Surrogate-model predictions

{"formula": "Nb (110)–scheelite-structured CaMoO4 (001) interface", "xc": "ML-estimated r2SCAN+rVV10", "remark": "this method failed a lab check: a work of adhesion's change between two substrates", "work of separation [J m⁻²]": 2.02}
{"formula": "trigonal Sc2C (01-11)/tetragonal TiAl (110)", "xc": "ML-estimated r2SCAN+rVV10", "work of separation [J m⁻²]": 2.32}
{"formula": "hexagonal NbGe2 (10-11)/tetragonal ZrSiSe (001)", "xc": "ML-estimated r2SCAN+rVV10", "work of separation [J m⁻²]": 0.79}
{"formula": "cubic HoHg (110)/orthorhombic BaAg2 (011)", "xc": "ML-estimated r2SCAN+rVV10", "work of separation [J m⁻²]": 1.43}
{"formula": "cubic TiW (100) [bcc (100)]/orthorhombic CoB (001)", "xc": "ML-estimated r2SCAN+rVV10", "work of separation [J m⁻²]": 4.88}
{"formula": "Pm-3m LaSn3(111) on Im-3m Mo(111)", "xc": "ML-estimated r2SCAN+rVV10", "work of separation [J m⁻²]": 2.82}
{"formula": "tetragonal WSi2 (001)/tetragonal HfO2 (101)", "xc": "ML-estimated r2SCAN+rVV10", "remark": "this method failed a lab check: work of separation", "work of separation [J m⁻²]": 1.82}
{"formula": "rhombohedral Ni3Se2 (11-20)/orthorhombic Nb2C (011)", "xc": "ML-estimated r2SCAN+rVV10", "work of separation [J m⁻²]": 3.59}